# Approximate values from a learned model

Q: What does ML-r2SCAN give for CsCuU2V2O12 in P1?
A: The conduction-band effective mass is 13.7 m_0.